Estimated by a model fitted to DFT

According to surrogate HSE06 hybrid DFT, the (Fe_i + H_i) complex in hexagonal lanthanum(III) oxide (P-3m1, No. 164) (remark: shallow levels aren't counted) has a (2+/1+) double donor level above the valence band of 3.01 eV.
According to estimated HSE06 hybrid DFT, the (Ca_Zr + In_Zr) complex in monoclinic zirconium oxide (P21/c, No. 14) (remark: shallow levels aren't counted) has a (0/1-) acceptor level above the valence band of 0.84 eV.